Estimates for ideal, clean interfaces

1. CuAu(101) on TiO2(110) (brookite structure): ML-predicted r2SCAN+rVV10 (remark: this method failed a lab check: a work of adhesion's change between two substrates) interface separation energy 0.69 J m-2
2. R-3m NaTmS2(10-14) on Fm-3m CdF2(110): ML-predicted r2SCAN+rVV10 work of separation per unit area 1.28 J m-2
3. Fm3̄m Rb₂Se (110)/P4̄m2 CdZnTe₂ (100) [zincblende (110)]: ML-predicted r2SCAN+rVV10 work of separation per unit area 0.51 J m-2
4. Fm3̄m LaH₂ (111)/R3̄m Pt₂Te₃ (0001): ML-predicted r2SCAN+rVV10 work of separation per unit area 1.76 J m-2
5. Re (0001) deposited on LaAlO₃ (101̄0) (rhombohedral perovskite structure): ML-predicted r2SCAN+rVV10 (remark: this method failed a lab check: a work of adhesion's change between two substrates) interface separation energy 1.2 J m-2
6. Fm3̄m TbAs (100)/I4̄2m Cu₂CdSnTe₄ (001): ML-predicted r2SCAN+rVV10 (remark: this method failed a lab check: work of separation) work of separation per unit area 0.67 J m-2
7. Pnma LaInO₃ (100)/R3̄m NaInSe₂ (112̄0): ML-predicted r2SCAN+rVV10 work of separation per unit area 1.32 J m-2
8. P6₃/mmc La (0001)/Cmcm TaB (111): ML-predicted r2SCAN+rVV10 work of separation per unit area 3.02 J m-2
9. P6₃/mmc MoSe₂ (0001)/P3̄m1 TiS₂ (0001): ML-predicted r2SCAN+rVV10 work of separation per unit area 0.38 J m-2
10. I4₁/amd Sn (100)/P6₃/m Si₃N₄ (112̄0): ML-predicted r2SCAN+rVV10 (remark: this method failed a lab check: work of separation) work of separation per unit area 1.94 J m-2
11. I4/mmm Y2BiO2(101) on Fd-3m ScNi2(110): ML-predicted r2SCAN+rVV10 work of separation per unit area 2.35 J m-2
12. P4̄2₁m AgYTe₂ (001)/Fm3̄m Cs₂PbCl₆ (100): ML-predicted r2SCAN+rVV10 work of separation per unit area 0.41 J m-2